| compound | symmetry | theory | imaginary part of the interband dielectric function at 1 eV |
|---|---|---|---|
| cubic Hf2SeRh | #225 | ML-r²SCAN | 23.8 |